Estimates for ideal, clean interfaces

surrogate r2SCAN+rVV10 run on ScSb (100) [Fm3̄m]/TbAs (100) [Fm3̄m] interface finished: work of separation = 1.42 J/m²
surrogate r2SCAN+rVV10 run on LiPd (101̄0) [P6̄m2]/TiSi (110) [Pnma] interface finished: work of separation = 3.05 J/m²
surrogate r2SCAN+rVV10 run on Pt3Sn(111) on Ta2B(101) (CuAl2 structure) (remark: this method has passed no lab check, and failed one on pairs that react) finished: work of separation = 4.37 J/m²
surrogate r2SCAN+rVV10 run on Pd (100) [Fm3̄m]/Mo₂N (100) [I4₁/amd] interface finished: work of separation = 3.77 J/m²
surrogate r2SCAN+rVV10 run on W₂B (101) [I4/mcm]/Cs₂TeCl₆ (100) [Fm3̄m] interface (remark: this method failed a lab check: work of separation) finished: work of separation = 0.51 J/m²
surrogate r2SCAN+rVV10 run on Pnma MoGe2(101) on P4/nmm BaHI(001) (remark: this method failed a lab check: work of separation) finished: work of separation = 0.49 J/m²
surrogate r2SCAN+rVV10 run on P63/mmc AuSn(10-11) on Immm V3B4(112) finished: work of separation = 2.3 J/m²
surrogate r2SCAN+rVV10 run on MgGeN₂ (010) [Pna2₁]/ScAl₃N₄ (010) [Cm] [wurtzite (11-20)] interface finished: work of separation = 4.26 J/m²
surrogate r2SCAN+rVV10 run on Pt₃Sn (111)/Pd₂Si (0001) (Fe2P structure) (remark: this method has passed no lab check, and failed one on pairs that react) finished: work of separation = 2.89 J/m²
surrogate r2SCAN+rVV10 run on Pm-3n W(110) on I4/mcm Zr2Ni(101) finished: work of separation = 4.33 J/m²
surrogate r2SCAN+rVV10 run on VB₂ (101̄2) [P6/mmm]/Ni₂Si (001) [Pnma] interface finished: work of separation = 4.09 J/m²
surrogate r2SCAN+rVV10 run on Co (0001)/IrO₂ (100) (rutile structure) (remark: this method has passed no lab check, and failed one on pairs that react) finished: work of separation = 3.2 J/m²